Machine-learning estimates, not calculations

surrogate r²SCAN+rVV10 gives Ccce AuSn4(110) on Im-3m Mo(100) a work of separation per unit area of 3.5 J m⁻².
surrogate r²SCAN+rVV10 gives the Bi2In4S9(001) (P21/m)/GaSb(110) (F-43m) interface a work of separation per unit area of 0.7 J m⁻².
surrogate r²SCAN+rVV10 predicts that the W2C(101) (Pbcn)/Ge2As2Te5(0001) (P-3m1) interface (remark: this method failed a lab check: work of separation) has a work of separation per unit area of 2.5 J m⁻².
surrogate r²SCAN+rVV10 predicts that the CuTe(001) (Pmmn)/ZnSiN2(100) (Pna21) interface (remark: this method failed a lab check: work of separation) has a work of separation per unit area of 0.4 J m⁻².
surrogate r²SCAN+rVV10 gives P21/m Ta2Se3(10-1) on Cmcm CsCuO(100) (remark: this method failed a lab check: work of separation) a work of separation per unit area of 0.5 J m⁻².
surrogate r²SCAN+rVV10 gives the TaB2(10-11) (P6/mmm)/Ti3Al(20-21) (P63/mmc) interface a work of separation per unit area of 3.9 J m⁻².
surrogate r²SCAN+rVV10 predicts that the Ti(0001) (P63/mmc)/Pd16S7(110) (I-43m) interface has a work of separation per unit area of 4.6 J m⁻².
surrogate r²SCAN+rVV10 gives P63/mcm Zr5Si3(10-10) on Pnma LaGaO3(100) (remark: this method failed a lab check: work of separation) a work of separation per unit area of 3 J m⁻².
surrogate r²SCAN+rVV10 predicts that the SrGa4(112) (I4/mmm)/Mo2N(001) (I41/amd) interface has a work of separation per unit area of 2.6 J m⁻².
surrogate r²SCAN+rVV10 gives P6/mmm LaGa2(0001) on P21/c NdCuS2(001) (remark: this method failed a lab check: work of separation) a work of separation per unit area of 1.8 J m⁻².
surrogate r²SCAN+rVV10 gives the Na(110) (Im-3m)/SrN6(113) (Fddd) interface (remark: this method failed a lab check: work of separation) a work of separation per unit area of 0.4 J m⁻².
surrogate r²SCAN+rVV10 gives the WSi2(001) (I4/mmm)/LaPb3(110) (Pm-3m) interface a work of separation per unit area of 1.9 J m⁻².
surrogate r²SCAN+rVV10 predicts that the Ti2AlC(0001) (P63/mmc)/Sc2Si2O7(110) (C2/m) interface (remark: this method failed a lab check: work of separation) has a work of separation per unit area of 2 J m⁻².
surrogate r²SCAN+rVV10 predicts that the Nb2GaC(0001) (P63/mmc)/SmSF(001) (P4/nmm) interface (remark: this method failed a lab check: work of separation) has a work of separation per unit area of 2.7 J m⁻².
surrogate r²SCAN+rVV10 predicts that the Pd3B(010) (Pnma)/KH(110) (Fm-3m) interface (remark: this method failed a lab check: work of separation) has a work of separation per unit area of 1.5 J m⁻².
surrogate r²SCAN+rVV10 gives the interface between Zn(0001) and TiSi2(111) (C54 structure) (remark: this method has passed no lab check, and failed one on pairs that react) an interface separation energy of 1.4 J m⁻².
surrogate r²SCAN+rVV10 predicts that the TaTe4(110) (P4/mcc)/LaTe(100) (Fm-3m) interface has a work of separation per unit area of 1.1 J m⁻².
surrogate r²SCAN+rVV10 gives P63mc MgTe(10-10) on Fm-3m MgS(100) a work of separation per unit area of 0.4 J m⁻².
surrogate r²SCAN+rVV10 gives the Rh(111) (Fm-3m)/ThRh3(110) (Pm-3m) interface a work of separation per unit area of 4.2 J m⁻².
surrogate r²SCAN+rVV10 gives the SrNb4O6(001) (P4/mmm)/BeO(10-10) (P63mc) interface (remark: this method failed a lab check: work of separation) a work of separation per unit area of 2 J m⁻².
surrogate r²SCAN+rVV10 gives the AgGaS2(101) (I-42d)/PbTiO3(110) (Pm-3m) interface a work of separation per unit area of 0.9 J m⁻².
surrogate r²SCAN+rVV10 predicts that the Fe3O4(110) (Fd-3m)/SrSnO3(001) (Pnma) interface (remark: this method failed a lab check: work of separation) has a work of separation per unit area of 2.7 J m⁻².
surrogate r²SCAN+rVV10 predicts that the SiGe(110) (F-43m)/InSb(100) (F-43m) interface has a work of separation per unit area of 1.2 J m⁻².
surrogate r²SCAN+rVV10 predicts that AgMg(110) on B-ended ReB2(0001) (rhenium diboride structure) (remark: this method has passed no lab check, and failed one on pairs that react) has an interface separation energy of 1.8 J m⁻².
surrogate r²SCAN+rVV10 predicts that the ScRh3(100) (Pm-3m)/TbZn(100) (Pm-3m) interface has a work of separation per unit area of 4.6 J m⁻².
surrogate r²SCAN+rVV10 gives the RhSi(111) (P213)/BAs(111)A (F-43m) interface (remark: this method failed a lab check: work of separation) a work of separation per unit area of 3.4 J m⁻².
surrogate r²SCAN+rVV10 predicts that the TaO2(110) (P42/mnm)/LaSn3(111) (Pm-3m) interface has a work of separation per unit area of 1.2 J m⁻².
surrogate r²SCAN+rVV10 gives the Cu3Al(100) (Pmmn)/NdZn(100) (Pm-3m) interface a work of separation per unit area of 2.5 J m⁻².
surrogate r²SCAN+rVV10 predicts that P63/mmc Mg(10-10) on Pnma Sr2Si(010) (remark: this method failed a lab check: work of separation) has a work of separation per unit area of 1.2 J m⁻².
surrogate r²SCAN+rVV10 predicts that the CdS(100) (F-43m)/ZnGa2Te4(100) (I-4) interface has a work of separation per unit area of 1.5 J m⁻².
surrogate r²SCAN+rVV10 predicts that the SrCl2(111) (Fm-3m)/TlBiS2(0001) (R-3m) interface has a work of separation per unit area of 0.2 J m⁻².
surrogate r²SCAN+rVV10 predicts that the MoTe2(001) (P21/m)/Dy(0001) (P63/mmc) interface has a work of separation per unit area of 1.9 J m⁻².